| formula | symmetry | case | functional | remark | result |
|---|---|---|---|---|---|
| amorphous Ta58La35Hf7 oxide | - | - | ML-r²SCAN+rVV10 | a learned potential made the glass | Young's modulus 89 GPa |
| monolayer BiOCl on Sn(101) | - | - | ML-r²SCAN+rVV10 with HSE06 band edges | this method failed a lab check | electron barrier -0.25 eV |
| tetragonal TiCa2O4(110) slab | I-42d | - | ML-DFT (r2SCAN) | - | surface energy 0.94 J/m2 |
| tetragonal Cu8Rb3Se6 | P4/mmm | - | ML-DFT (r2SCAN) | - | shear modulus 16.7 GPa |
| tetragonal RhRu7Al2Ti6 | P-4m2 | - | ML-DFT (r2SCAN) | - | plasma frequency 3.96 eV |
| Rh(110)–WSe2 monolayer interface | - | - | ML-r²SCAN+rVV10 | - | unrelaxed work of separation 1.39 J/m² |
| trigonal ordered MoTe0.5Se1.5 | P3m1 | Se(i) diffusion, path: the easiest | ML-HSE06 on a learned potential's paths | - | migration barrier 0.52 eV |
| a-ZrO2/Fe3Mo interface | - | - | ML-DFT (r2SCAN) | a learned potential made the glass | unrelaxed work of separation 2.58 J/m² |
| Si3Sb19Te61S17 glass | - | - | ML-r²SCAN+D3 | a learned potential made the glass | formation energy -0.03 eV/atom |
| ScCu | Pm-3m | neutral Cu vacancy, Cu-rich | ML-DFT (r2SCAN) | - | defect formation energy 1.05 eV |
| a-ZrO2/Pt3Fe interface, interfacial oxygen 2 nm⁻² | - | - | ML-DFT (r2SCAN) | a learned potential made the glass; this method failed a lab check | effective work function 5.24 eV |
| tetragonal ordered ZnTe0.5S0.5(112) slab | P-4m2 | - | ML-DFT (r2SCAN) | - | ionization energy 5.69 eV |
| cubic ordered NiAl0.5Ga0.5 | Fm-3m | - | ML-DFT (r2SCAN) | without LO-TO splitting | top optical phonon 303 cm-1 |
| MgCr2Ge4O12 | C2 | (021) surface, from the bulk band edges | ML-r²SCAN+U | - | ionization energy 7.44 eV |
| cubic MoYBa2S6 | Fm-3m | - | ML-hybrid DFT (HSE06) | - | estimated band gap 0.07 eV |
| triclinic Bi2PaAm3Y4Ca2S18 | P-1 | - | ML-DFT (r2SCAN) | - | estimated band gap 0.22 eV |